# ML estimates for real and hypothetical materials

Compound & Functional & Remark & Barrier height Φ_Bn [eV] \\
\hline
monolayer GaTe on As(01-12) & ML-r2SCAN+rVV10 with HSE06 band edges & this method failed a lab check & 0.82 \\
monolayer PtTe2 contacted by VS2 & ML-r2SCAN+rVV10 with HSE06 band edges & this method failed a lab check & 0.91 \\
monolayer ZrSe2 contacted by Ta (110) & ML-r2SCAN+rVV10 with HSE06 band edges & this method failed a lab check & 0.41 \\
monolayer MoTe2 contacted by Sb (0001) & ML-r2SCAN+rVV10 with HSE06 band edges & this method failed a lab check & 0.35 \\
monolayer phosphorene contacted by ZrN (100) & ML-r2SCAN+rVV10 with HSE06 band edges & this method failed a lab check & 0.12 \\
monolayer MoSi2N4 contacted by VTe2 & ML-r2SCAN+rVV10 with HSE06 band edges & this method failed a lab check & 1.12 \\
monolayer GaTe on Pb(100) & ML-r2SCAN+rVV10 with HSE06 band edges & this method failed a lab check & 0.49 \\
monolayer ZrNCl contacted by Ir (111) & ML-r2SCAN+rVV10 with HSE06 band edges & this method failed a lab check & 0.53 \\
monolayer WSi2N4 on Co(0001) & ML-r2SCAN+rVV10 with HSE06 band edges & this method failed a lab check & 1.01 \\
monolayer SnS2 on Al(111) & ML-r2SCAN+rVV10 with HSE06 band edges & this method failed a lab check & 0.88 \\
monolayer MoSSe (S side down) on Ti(0001) & ML-r2SCAN+rVV10 with HSE06 band edges & this method failed a lab check & 0.80 \\
monolayer GaS contacted by Zn (10-10) & ML-r2SCAN+rVV10 with HSE06 band edges & this method failed a lab check & 0.74 \\
monolayer phosphorene contacted by Td-MoTe2 & ML-r2SCAN+rVV10 with HSE06 band edges & this method failed a lab check & 0.93 \\
monolayer GeS contacted by VN (100) & ML-r2SCAN+rVV10 with HSE06 band edges & this method failed a lab check & 0.52 \\
monolayer ZrSe2 contacted by PdBi2 & ML-r2SCAN+rVV10 with HSE06 band edges & this method failed a lab check & 0.22 \\
monolayer WS2 contacted by Ru (10-11) & ML-r2SCAN+rVV10 with HSE06 band edges & this method failed a lab check & 0.87 \\
monolayer GaTe contacted by Mg (10-10) & ML-r2SCAN+rVV10 with HSE06 band edges & this method failed a lab check & 0.38 \\
monolayer HfSe2 contacted by Nb2CS2 & ML-r2SCAN+rVV10 with HSE06 band edges & this method failed a lab check & 0.88 \\
monolayer α-In2Se3 (tetrahedral In down) contacted by Ga (010) & ML-r2SCAN+rVV10 with HSE06 band edges & this method failed a lab check & 0.32 \\
monolayer MoSSe (S side down) on Cu3Au(111) & ML-r2SCAN+rVV10 with HSE06 band edges & this method failed a lab check & 0.39 \\
monolayer PtSe2 contacted by Zr (10-10) & ML-r2SCAN+rVV10 with HSE06 band edges & this method failed a lab check & 1.66 \\
monolayer WSSe (S side down) on Sb(01-12) & ML-r2SCAN+rVV10 with HSE06 band edges & this method failed a lab check & 0.38 \\
monolayer BiOCl contacted by Zn (0001) & ML-r2SCAN+rVV10 with HSE06 band edges & this method failed a lab check & -0.23 \\
monolayer SnS2 contacted by Zn (0001) & ML-r2SCAN+rVV10 with HSE06 band edges & this method failed a lab check & 0.16 \\
monolayer HfSe2 contacted by Cd (10-10) & ML-r2SCAN+rVV10 with HSE06 band edges & this method failed a lab check & 0.20 \\
monolayer BiOCl contacted by Au (111) & ML-r2SCAN+rVV10 with HSE06 band edges & this method failed a lab check & 0.13 \\
monolayer ZrS2 contacted by Td-WTe2 & ML-r2SCAN+rVV10 with HSE06 band edges & this method failed a lab check & 0.26 \\
monolayer ZrNCl contacted by NiTe2 & ML-r2SCAN+rVV10 with HSE06 band edges & this method failed a lab check & 0.25 \\
monolayer SnS2 contacted by VS2 & ML-r2SCAN+rVV10 with HSE06 band edges & this method failed a lab check & 0.61 \\
monolayer SnS2 on TaC(100) & ML-r2SCAN+rVV10 with HSE06 band edges & this method failed a lab check & 0.14 \\
monolayer BiOI contacted by Cd (10-10) & ML-r2SCAN+rVV10 with HSE06 band edges & this method failed a lab check & -0.42 \\
monolayer InSe contacted by NiSi2 (110) & ML-r2SCAN+rVV10 with HSE06 band edges & this method failed a lab check & 0.52 \\